| formula | space group | theory | estimated band gap [eV] |
|---|---|---|---|
| KSrYCl6 | P-31c | ML-HSE06 | 6.8 |
| rhombohedral PbSr3O4 | R3m, #160 | ML-DD-RSH-CAM with spin-orbit coupling | 3.5 |
| orthorhombic Ag5InCa2Sr4 | Cmmm, #65 | ML-HSE06 | 0.0 |
| orthorhombic MgCa2Sr | Cmcm, #63 | ML-HSE06 | 0.0 |
| orthorhombic BeLi2Si4N8 | Imm2, #44 | ML-GW (G0W0@r2SCAN) | 5.3 |
| YMg3N3 | P63/mmc | ML-DD-RSH-CAM with spin-orbit coupling | 3.2 |
| orthorhombic GeSb2PbSe7 | Pnn2, #34 | ML-HSE06 | 1.4 |
| triclinic HgH2S3 | P-1, #2 | ML-HSE06 | 3.0 |
| cubic SrTe2 | Pa-3, #205 | ML-DD-r2SCANH with spin-orbit coupling | 2.7 |
| triclinic VNa4O4 | P-1, #2 | ML-HSE06 | 2.3 |
| BaBe(AsO4)Cl | Cc | ML-HSE06 | 6.1 |
| monoclinic MgBa15O16 | Cm, #8 | ML-HSE06+D3 | 3.6 |
| RbSr2BiO5 | Immm | ML-HSE06 | 2.9 |
| monoclinic Ga4Zn2Se5S3 | Cm, #8 | ML-HSE06 | 2.2 |
| orthorhombic TaTi3RbO9 | Pmn2_1, #31 | ML-HSE06 | 4.3 |
| monoclinic PbCa3O4 | C2/m, #12 | ML-HSE06 | 3.0 |
| monoclinic In2CuAgTe2S2 | C2, #5 | ML-HSE06 | 1.0 |
| monoclinic H29C24N5O10F2 | P2_1/c, #14 | ML-HSE06 | 3.4 |
| tetragonal PtZn2K2O4 | P4_2/m, #84 | ML-HSE06 | 3.1 |
| monoclinic BiCaCsCl6 | P2_1, #4 | ML-HSE06 | 5.0 |
| rhombohedral cadmium indate | R-3, #148 | ML-G0W0 with spin-orbit coupling | 2.6 |
| orthorhombic AgAlNa4Se2S2 | I222, #23 | ML-HSE06 | 2.8 |
| AlB2P3 | Imm2 | ML-HSE06 | 1.3 |
| Ca4CdSe5 | C2/c | ML-HSE06 | 2.8 |
| monoclinic RuBa2O6 | P2_1/c, #14 | ML-HSE06 | 1.5 |
| tetragonal TcAgRb2O4 | I-4, #82 | ML-HSE06 | 2.4 |
| triclinic C7H4CuN4O3 | P-1, #2 | ML-HSE06 | 3.5 |
| Ag2NiGaF7 | Imma | ML-HSE06 | 3.5 |
| trigonal Ga4Cs3As3P6Se27 | P3, #143 | ML-HSE06 | 2.4 |
| cubic Ba4P6N12S | I-43m, #217 | ML-HSE06 | 5.1 |
| trigonal Be2MgCaH8 | P-3, #147 | ML-HSE06 | 5.2 |
| trigonal In5Al5N4O9 | P-3c1, #165 | ML-GW (G0W0@r2SCAN) | 3.0 |